Estimates, from a fitted model

Columns: ML-estimated band-gap energy [electron volts]; ML-estimated bulk modulus [GPa]; ML-estimated highest zone-centre phonon frequency [cm-1]; ML-estimated Debye characteristic temperature [kelvin]; ML-estimated atomic volume [Å^3]
Sm2O2.85F0.15 5.3 143 580 380 15.32
Li2S4SiSr 4.3 47.1 560 350 20.3
Ag3K2Nd3S7 2.4 48.7 280 250 24.2
BrI2PdRb 1.4 14.2 230 120 35.6
EuGaO9W2 3.4 110 990 360 13.15
O7RbS2Sb 4.6 21.1 1100 240 15.84
ILa2O9Ti2 3.6 113 840 400 13.68
FeGe4P4 0.9 92 400 470 17.46
As3Cr2Rb3S12 [P2_1/c, no. 14] 1.4 19.8 470 210 25.7
KH(CN)2 6.7 10.1 3100 180 17.94
Mg2Se8W3 1.0 68 330 250 21.1
Al2Mg2O3Se2 4.3 92 770 430 14.63
AuClO0.94S0.06 1.7 37.6 780 160 20.1
Bi2Se2O9 3.5 67 890 280 14.11
Si4Co0.75P2.25 1.1 113 500 620 15.97
K2MgSn3Se8 1.9 19.0 300 160 30.3
La2SSe2 [P-3m1, no. 164] 2.4 63 240 240 27.7
HgSc2Se4 1.0 69 280 200 24.9
Cs3Sb0.2Bi1.8Cl9 3.0 13.8 300 140 33.5
BaIn0.78Ga1.22SiS6 3.4 41.6 560 270 23.6
Cs2SnI3.91Cl2.09 [Fm-3m, no. 225] 1.8 10.4 240 110 39.9
Ta2NiS6 [C2/m] 0.57 51 430 260 18.88
Tb0.98La0.02ScO3 5.7 179 670 520 12.47
K0.5Cs0.5MnI3 3.5 12.0 190 100 40.5
AlCrO5Sr2 3.0 133 810 490 12.95
N10NiTe2Tl6 1.5 38.5 1100 170 19.46
As2Ca2Yb [P-3m1, no. 164] 1.1 52 220 270 26.4
InAg(CrO4)2 [P2/c] 1.7 70 910 310 13.32
As2Fe0.25Pd0.75S6 1.3 21.2 450 220 22.1
BaNa6Ga2GeS9 3.1 33.5 430 270 23.2
TaHg3(SCl3)2 2.9 17.9 440 130 26.3
C3Cl8Ta 3.2 10.1 1100 150 24.2